Output of a DFT surrogate for real and hypothetical materials (not simulated directly)

1. 1L-PdS2 supported on PdTe2: ML-r2SCAN+rVV10 unrelaxed work of separation 0.30 J/m²
2. monolayer Bi2Se3 on Ru(11-20): ML-r2SCAN+rVV10 unrelaxed work of separation 5.01 J/m²
3. 1L-Bi2Se3 supported on ZrSiS: ML-r2SCAN+rVV10 unrelaxed work of separation 0.30 J/m²
4. 1L-WS2 supported on Ca2N: ML-r2SCAN+rVV10 unrelaxed work of separation 1.41 J/m²
5. monolayer TiS3 on Os(0001): ML-r2SCAN+rVV10 unrelaxed work of separation 2.99 J/m²
6. 1L-MoSSe (Se side down) supported on Al(111): ML-r2SCAN+rVV10 unrelaxed work of separation 0.41 J/m²
7. monolayer SnSe2 on Ti2CCl2: ML-r2SCAN+rVV10 unrelaxed work of separation 0.23 J/m²
8. monolayer HfSe2 on NbN(100): ML-r2SCAN+rVV10 unrelaxed work of separation 1.27 J/m²
9. 1L-ZrSe2 supported on Os(0001): ML-r2SCAN+rVV10 unrelaxed work of separation 1.47 J/m²
10. monolayer BiOCl on Tl(0001): ML-r2SCAN+rVV10 unrelaxed work of separation 0.33 J/m²
11. 1L-α-In2Se3 (tetrahedral In down) supported on Ru(10-11): ML-r2SCAN+rVV10 unrelaxed work of separation 4.20 J/m²
12. monolayer BiOBr on Cu(110): ML-r2SCAN+rVV10 unrelaxed work of separation 0.55 J/m²
13. monolayer MoSSe (S side down) on Al(100): ML-r2SCAN+rVV10 unrelaxed work of separation 0.49 J/m²
14. monolayer h-BN on Ni(100): ML-r2SCAN+rVV10 unrelaxed work of separation 0.83 J/m²
15. 1L-α-In2Se3 (tetrahedral In down) supported on Ti3C2Cl2: ML-r2SCAN+rVV10 unrelaxed work of separation 0.22 J/m²
16. 1L-GaS supported on Ta(111): ML-r2SCAN+rVV10 unrelaxed work of separation 5.84 J/m²
17. 1L-InSe supported on Fe(110): ML-r2SCAN+rVV10 unrelaxed work of separation 2.31 J/m²
18. 1L-WSe2 supported on In(001): ML-r2SCAN+rVV10 unrelaxed work of separation 0.37 J/m²
19. monolayer SnSe2 on NiSi2(110): ML-r2SCAN+rVV10 unrelaxed work of separation 0.51 J/m²
20. monolayer GeS on Zn(10-10): ML-r2SCAN+rVV10 unrelaxed work of separation 0.52 J/m²
21. 1L-HfSe2 supported on TiSe2: ML-r2SCAN+rVV10 unrelaxed work of separation 0.25 J/m²
22. 1L-GaTe supported on Cu3Au(111): ML-r2SCAN+rVV10 unrelaxed work of separation 0.73 J/m²
23. 1L-WS2 supported on ZrSiSe: ML-r2SCAN+rVV10 unrelaxed work of separation 0.30 J/m²
24. 1L-GaS supported on AuIn2(111): ML-r2SCAN+rVV10 unrelaxed work of separation 0.28 J/m²
25. 1L-GaSe supported on Ni(110): ML-r2SCAN+rVV10 unrelaxed work of separation 1.13 J/m²
26. 1L-MoS2 supported on HfN(100): ML-r2SCAN+rVV10 unrelaxed work of separation 1.52 J/m²
27. 1L-ZrS2 supported on PtTe: ML-r2SCAN+rVV10 unrelaxed work of separation 0.29 J/m²
28. 1L-ZrNCl supported on Rh(100): ML-r2SCAN+rVV10 unrelaxed work of separation 0.54 J/m²
29. monolayer MoSi2N4 on Ir(111): ML-r2SCAN+rVV10 unrelaxed work of separation 0.50 J/m²
30. 1L-MoSSe (S side down) supported on Sc(0001): ML-r2SCAN+rVV10 unrelaxed work of separation 3.03 J/m²
31. 1L-Bi2Te3 supported on Rh(111): ML-r2SCAN+rVV10 unrelaxed work of separation 1.89 J/m²
32. 1L-MoSSe (S side down) supported on ZrSiS: ML-r2SCAN+rVV10 unrelaxed work of separation 0.31 J/m²